Estimates for ideal, clean interfaces

| Formula | Functional | Remark | Work of separation [J/m²] |
|---|---|---|---|
| C2/c Nb2O5(100) on Cmc21 Mg2PN3(100) | ML-r²SCAN+rVV10 | - | 2.2 |
| Pm-3m LaMg(110) on P21/c SrNb2O6(010) | ML-r²SCAN+rVV10 | this method failed a lab check: work of separation | 1.94 |
| Fm-3m Xe(111) on Pnma LaInO3(110) | ML-r²SCAN+rVV10 | - | 0.23 |
| fcc gold(100) covered by hexagonal magnesium diboride (10-10) | ML-r²SCAN+rVV10 | - | 2.61 |